## La6Si15GeAu14 [Ama2]
ML-r²SCAN results
longitudinal sound velocity v_L: 4.23 km/s

## Rb2Zr3Ni5HgPt [Cm]
ML-r²SCAN results
reflectivity (550 nm): 49.5 %

## KYTe2 [P1]
ML-r2SCAN+rVV10 results
vibrational contribution to the free energy at 200 K: -17.1 meV atom⁻¹

## AlIn2Zn8 [C2/m, no. 12]
ML-r²SCAN results
reflectivity (450 nm): 83.8 %